Machine-learning estimates, not calculations

Crystal	Theory	Remark	Ideal work of separation [J/m2]
ScAl3(111) (Pm-3m)/AlF3(10-11) (R-3c) stack	surrogate r2SCAN+rVV10	this method failed a lab check: work of separation	0.7
Ag2MoO4(111) (Fd-3m)/MoS2(0001) (R3m) stack	surrogate r2SCAN+rVV10	-	0.5
LaCrO3(100) (Pnma)/AlGaN2(100) (Pmc21) [wurtzite (11-20)] stack	surrogate r2SCAN+rVV10	-	2.8
LaCuO3(01-12) (R-3c)/NiSb(10-11) (P63/mmc) stack	surrogate r2SCAN+rVV10	-	2.6